{"formula": "LuZn6CF19", "sg": "P3", "xc": "ML-DFT (r2SCAN)", "bulk modulus [GPa]": 56}
{"formula": "amorphous Ca51Ti49 oxide", "xc": "ML-DFT (r2SCAN)", "remark": "a learned potential made the glass", "εs": 18}